Rough figures, taken from calculations and perturbed at random

- α-Al2O3, single F atom replacing O next to F occupying one O site: approximate HSE06 transition level below conduction band (0/-2) 0.85 eV
- β-Ga2O3, nearest-neighbour pair of N on the O sublattice and one Li atom in an interstitial position: approximate HSE06 transition level below conduction band (+2/+1) 2.45 eV
- zinc-blende GaAs, substitutional N on the As site paired with Cu substituting for Ga at nearest-neighbour distance: approximate HSE06 CBM-referenced depth of ε(0/-1) 1.48 eV
- monoclinic HfO2, Al substituting for Hf as a nearest neighbour of one Sn atom in place of a host Hf atom: approximate HSE06 (remark: the host may rearrange around Al_Hf–Sn_Hf(+1)) +1/0 thermodynamic level below the CBM 4.8 eV
- germanium, P on Ge's site next to S on Ge's site: approximate HSE06 (remark: at or just beyond a band edge in HSE06) E_C − ε(+1/-1) -0.19 eV
- orthorhombic Si2N2O, P on Si's site: approximate HSE06 (remark: some electrons of P_Si(-3) may be the host's own) depth of the -1/-3 level below the CBM -0.2 eV
- 4H-SiC, O on the C sublattice and one Si atom in place of a host C atom side by side: approximate HSE06 +2/0 level below the conduction band minimum 1.7 eV
- wurtzite AlN, N vacancy beside S at a N site: approximate HSE06 0/-1 level below the conduction band minimum 0.82 eV
- Hf0.5Zr0.5O2 in hafnia's polar orthorhombic form, with Hf and Zr in alternate (001) planes, silicon replacing a hafnium atom next to a vacant hafnium site: approximate HSE06 (remark: Si_Hf–v_Hf(+1) can rearrange into a lower defect; the host may rearrange around Si_Hf–v_Hf(+1); a lower state of Si_Hf–v_Hf(+1) may be missing; the host may rearrange around Si_Hf–v_Hf(0)) depth of the +1/0 level below the CBM 4.38 eV
- hafnon, HfSiO4, one N atom in place of a host O atom immediately neighbouring an empty O lattice site: approximate HSE06 transition level below conduction band (+1/-1) 3.32 eV
- zinc-blende BAs, H_i interstitial: approximate HSE06 depth of the +1/0 level below the CBM 1.07 eV